Estimates for ideal, clean interfaces

1. Cmc21 MoP2(021) on P4/mmm CoPt(001): surrogate r2SCAN+rVV10 work per unit area to separate the interface into two free surfaces 3.69 J m-2
2. aluminum(100) on HfPdSn(100): surrogate r2SCAN+rVV10 (remark: this method failed a lab check: work of separation) work per unit area to separate the interface into two free surfaces 2.6 J m-2
3. BaNbO3(110) on YGe(111): surrogate r2SCAN+rVV10 work per unit area to separate the interface into two free surfaces 1.49 J m-2
4. platinum digermanide (010) on CaZn2As2(10-11): surrogate r2SCAN+rVV10 (remark: this method failed a lab check: work of separation) work per unit area to separate the interface into two free surfaces 0.84 J m-2
5. interface between niobium(110) and lanthanum oxyorthosilicate (100): surrogate r2SCAN+rVV10 (remark: this method failed a lab check: a work of adhesion's change between two substrates) reversible work per unit area to separate the interface into two free surfaces 1.48 J m-2
6. Pnma PdGe(101) on P63/mmc PdTe(10-10): surrogate r2SCAN+rVV10 work per unit area to separate the interface into two free surfaces 1.34 J m-2
7. Ca3Ti2O7(110) on magnesium silicon nitride (010): surrogate r2SCAN+rVV10 work per unit area to separate the interface into two free surfaces 2.09 J m-2
8. PtCoO2(11-20) on Pt2Ge3(100): surrogate r2SCAN+rVV10 work per unit area to separate the interface into two free surfaces 2.57 J m-2